Machine-learning estimates, not calculations

S<sub>C</sub>-S<sub>Si</sub> in 4H-carborundum in P6<sub>3</sub>mc was studied in ML-predicted HSE06, where its pairing energy (positive = bound) for S<sub>C</sub><sup>+</sup> + S<sub>Si</sub><sup>0</sup> → (S<sub>C</sub>-S<sub>Si</sub>)<sup>+</sup> equals 1.68 eV.

Be<sub>Ga</sub>-Hf<sub>Ga</sub> in GaN (gallium mononitride) was studied in ML-predicted HSE06, where its pairing energy (positive = bound) for Be<sub>Ga</sub><sup>-</sup> + Hf<sub>Ga</sub><sup>+</sup> → (Be<sub>Ga</sub>-Hf<sub>Ga</sub>)<sup>0</sup> equals 0.59 eV.

Within ML-estimated HSE06, a pair made of W substituting for Hf and interstitial vanadium in ferroelectric orthorhombic hafnium(IV) oxide is found to have a pairing energy (positive = bound) for neutral defects of 0.85 eV.

Sb<sub>Ti</sub>-N<sub>i</sub> in tetragonal strontium titanium trioxide was studied in surrogate HSE06, where its pairing energy (positive = bound) for Sb<sub>Ti</sub><sup>+</sup> + N<sub>i</sub><sup>-</sup> → (Sb<sub>Ti</sub>-N<sub>i</sub>)<sup>0</sup> equals -0.01 eV.

C<sub>Ge</sub>-Ca<sub>Si</sub> in zinc-blende Si<sub>0.5</sub>Ge<sub>0.5</sub> (modeled as an ordered alloy) was studied in ML-estimated HSE06, where its pairing energy (positive = bound) for C<sub>Ge</sub><sup>0</sup> + Ca<sub>Si</sub><sup>2-</sup> → (C<sub>Ge</sub>-Ca<sub>Si</sub>)<sup>2-</sup> equals 0.99 eV.

P<sub>Si</sub>-Sc<sub>Si</sub> in α-quartz silicon(IV) oxide in P3<sub>2</sub>21 was studied in surrogate HSE06, where its pairing energy (positive = bound) for neutral defects equals 6.52 eV.

Within ML-HSE06, O<sub>Zr</sub>-N<sub>i</sub> in baddeleyite (zirconium(IV) oxide) is found to have a pairing energy (positive = bound) for O<sub>Zr</sub><sup>2-</sup> + N<sub>i</sub><sup>2-</sup> → (O<sub>Zr</sub>-N<sub>i</sub>)<sup>4-</sup> of 0.94 eV.

Re<sub>Ga</sub>-Vac<sub>Ga</sub> in β-gallium sesquioxide in C2/m was studied in ML-predicted HSE06, where its pairing energy (positive = bound) for Re<sub>Ga</sub><sup>2+</sup> + Vac<sub>Ga</sub><sup>3-</sup> → (Re<sub>Ga</sub>-Vac<sub>Ga</sub>)<sup>-</sup> equals 2.7 eV.